Machine-learning estimates, not calculations

Formula  Theory  Remark  Interfacial work of separation [J/m^2]
palladium silicide (10-10) with a ruthenium(0001) overlayer  ML-predicted r2SCAN+rVV10  -  4.01
titanium disulfide (0001) with a zinc(0001) overlayer  ML-predicted r2SCAN+rVV10  this method failed a lab check: work of separation  0.82
Fm-3m HfN(100) on P42/nmc ZrO2(001)  ML-predicted r2SCAN+rVV10  this method failed a lab check: work of separation  2.04
copper indium diselenide (110) with a rhodium(110) overlayer  ML-predicted r2SCAN+rVV10  this method failed a lab check: work of separation  2.46
orthorhombic barium titanate (100) with a trigonal lanthanum oxide (0001) overlayer  ML-predicted r2SCAN+rVV10  -  1.58
scandium(0001) on top of ditantalum silicide (101)  ML-predicted r2SCAN+rVV10  this method has passed no lab check, and failed one on pairs that react  3.48
PdCu3(110) with a tantalum diboride (0001) overlayer  ML-predicted r2SCAN+rVV10  -  4.22
lead(II) oxide (100) with a Ti3Se4(10-10) overlayer  ML-predicted r2SCAN+rVV10  this method failed a lab check: work of separation  0.79
nickel nitride (0001) with a platinum ditelluride (0001) overlayer  ML-predicted r2SCAN+rVV10  -  2.05
P63/mmc TaS2(0001) on P-43n Ag3PO4(110)  ML-predicted r2SCAN+rVV10  this method failed a lab check: work of separation  0.7
TiAlN2(001) [rock salt (100)] with a silver(110) overlayer  ML-predicted r2SCAN+rVV10  -  1.69
cadmium fluoride (110) with a calcium zirconate (010) overlayer  ML-predicted r2SCAN+rVV10  -  1.6
potassium iodide (110) with a platinum(100) overlayer  ML-predicted r2SCAN+rVV10  this method failed a lab check: work of separation  0.9
silver(111) on top of rutile-type germanium dioxide (110)  ML-predicted r2SCAN+rVV10  this method failed a lab check: a work of adhesion's change between two substrates  0.86
HgCdO2(010) with a TaMoN(001) overlayer  ML-predicted r2SCAN+rVV10  this method failed a lab check: work of separation  2.21
Pm-3m BaSnO3(100) on P-3m1 Ba3MgNb2O9(01-11)  ML-predicted r2SCAN+rVV10  -  2.88
tantalum diboride (10-11) with an iridium oxide (110) overlayer  ML-predicted r2SCAN+rVV10  -  2.69
CuAl(001) with a Zr2InN(0001) overlayer  ML-predicted r2SCAN+rVV10  -  3.81
Nb2B3(010) with a bismuth(0001) overlayer  ML-predicted r2SCAN+rVV10  -  1.59
CuAl(001) with a CaAg(010) overlayer  ML-predicted r2SCAN+rVV10  -  2.05
SrAgP(10-12) with a molybdenum phosphide (10-10) overlayer  ML-predicted r2SCAN+rVV10  this method failed a lab check: work of separation  1.58
aluminum(110) with a LaRh2(110) overlayer  ML-predicted r2SCAN+rVV10  -  3.68
I4/mcm CuAl2(110) on P63/mmc CuS(0001)  ML-predicted r2SCAN+rVV10  -  1.68
BeO2H2(001) with an iridium oxide (101) overlayer  ML-predicted r2SCAN+rVV10  this method failed a lab check: work of separation  1.64
barium selenide (100) with a Nb4N5(001) overlayer  ML-predicted r2SCAN+rVV10  this method failed a lab check: work of separation  1.03
Mo3B2(201) with an YPo(100) overlayer  ML-predicted r2SCAN+rVV10  -  2.12
lithium peroxide (10-10) with a scandium disilicate (010) overlayer  ML-predicted r2SCAN+rVV10  -  1.07
indium(I) iodide (010) with a TiAlN2(110) [rock salt (100)] overlayer  ML-predicted r2SCAN+rVV10  this method failed a lab check: work of separation  0.6
AlInN2(010) [wurtzite (10-10)] with a lutetium(10-11) overlayer  ML-predicted r2SCAN+rVV10  this method failed a lab check: work of separation  3.17
silver thiophosphate (010) with an ε-GaSe(0001) overlayer  ML-predicted r2SCAN+rVV10  -  0.27
zinc monoarsenide (010) with a Sc3InN(110) overlayer  ML-predicted r2SCAN+rVV10  this method failed a lab check: work of separation  2.23
Pd5B2(100) with a HfMo2(110) overlayer  ML-predicted r2SCAN+rVV10  -  4.23